{"compound": "Sr2Nb2O7(010)/cubic GeTe(110) junction", "method": "ML-r²SCAN+rVV10 with HSE06 band edges", "valence band offset ΔEv (positive if lower in the substrate) [eV]": -3.6}
{"compound": "film of VNi3(001) on PbSe(110)", "method": "ML-r²SCAN+rVV10 with HSE06 band edges", "remark": "this method failed a lab check", "n-type SBH [eV]": -0.3}
{"compound": "rhombohedral ZnZr4(VO4)6", "space_group": "R-3, rhombohedral", "system": "missing Zn atom, under the most favorable growth conditions for the defect", "method": "ML-r²SCAN with HSE06 band edges", "remark": "further charges may be stable", "formation energy (EF = Eg/2) [eV]": 2.3}
{"compound": "Ag5Bi5Pd4Au6", "space_group": "P4/mmm", "method": "ML-r²SCAN", "elastic shear modulus [GPa]": 18}
{"compound": "Ba0.5Sr0.5HfO3/Sr0.5Pb0.5TiO3 on SrSnO3(001)", "method": "an ML model of a dielectric-dependent hybrid with spin–orbit coupling", "remark": "this method failed a lab check", "valence band offset ΔEv (positive if lower in the second layer) [eV]": -1.4}
{"compound": "orthorhombic CoIr3", "space_group": "Pmmn, orthorhombic", "method": "ML-r²SCAN", "ωp [eV]": 4.5}
{"compound": "amorphous Si25Ge8Se53S14", "method": "an ML model of a learned potential", "dens. [g/cm³]": 2.9}
{"compound": "Hg0.5625Zn0.4375S0.6875Te0.3125/Al0.3125Ga0.6875As0.5Sb0.5 heterostructure, coherently strained to (001)-oriented InP", "method": "ML-HSE06 with spin–orbit coupling", "remark": "this method failed a lab check", "valence band offset ΔEv (positive if lower in the second layer) [eV]": -0.5}
{"compound": "monoclinic Cs2Ge4Se8S", "space_group": "C2/m, monoclinic", "method": "ML-r²SCAN and r²SCAN+rVV10", "optical permittivity ε_opt": 4.8}
{"compound": "hexagonal PrPdNb(11-21) surface", "space_group": "P-62m, hexagonal", "method": "an ML model of the study of adsorption in HSE06+D4 (starting from r²SCAN+rVV10's structures)", "HSE06-D4 Ead of S [eV]": -3.7}
{"compound": "Pb(111) on top of α-cristobalite-structured SiO2(101)", "method": "ML-r²SCAN+rVV10 with HSE06 band edges", "n-type SBH [eV]": 3.4}
{"compound": "rhombohedral platinum diarsenide (PtAs2)", "space_group": "R-3m, rhombohedral", "system": "(20-25) surface plane", "method": "an ML model of the study of adsorption in HSE06 (starting from r²SCAN's structures)", "OH adsorption energy (HSE06) [eV]": 0.3}
{"compound": "triclinic ScAlWO6", "space_group": "P-1, triclinic", "method": "ML-HSE06", "optical permittivity ε_opt": 4.3}
{"compound": "SOCl2", "space_group": "P21/c", "system": "(110) surface", "method": "ML-r²SCAN+rVV10", "surface formation energy [J m⁻²]": 0.1}
{"compound": "hexagonal MoTeS(11-20) surface", "space_group": "P63mc, hexagonal", "method": "ML-r²SCAN+rVV10", "surface formation energy [J m⁻²]": 1.3}
{"compound": "tetragonal Tl2Rh4InGe3", "space_group": "P-4m2, tetragonal", "method": "ML-r²SCAN", "ωp [eV]": 4.0}
{"compound": "stack of two Bi2Se3 monolayers", "method": "ML-r²SCAN+rVV10", "remark": "this method failed a lab check", "reversible work of separation per unit interface area [J m⁻²]": 0.29}
{"compound": "Mg2In3O2", "space_group": "P2/m", "method": "ML-r²SCAN", "formation energy per atom [eV/atom]": -1.4}
{"compound": "In", "space_group": "I4/mmm", "system": "dilute Al solute", "method": "ML-r²SCAN", "solution enthalpy referenced to the pure solute element [eV]": 0.6}
{"compound": "monoclinic Ba7Li14Ag2S15", "space_group": "P2/m, monoclinic", "method": "ML-r²SCAN+rVV10", "electron band mass [mₑ]": 0.7}
{"compound": "tetragonal BaLa2SiO6", "space_group": "P-4m2, tetragonal", "method": "ML-r²SCAN", "r2SCAN electronic dielectric constant": 3.9}
{"compound": "rhombohedral La2NI", "space_group": "R3m, rhombohedral", "method": "ML-r²SCAN", "elastic shear modulus [GPa]": 36}
{"compound": "TiW7", "space_group": "P4/mmm", "system": "(312) surface", "method": "ML-r²SCAN+rVV10", "electron work function [eV]": 4.2}
{"compound": "amorphous DyLuO3 on 4H-SiC", "method": "ML-r²SCAN with hybrid band edges", "remark": "a learned potential made the glass; this method failed a lab check; 4f levels left out", "conduction band offset ΔEc (positive if lower in the semiconductor) [eV]": -0.1}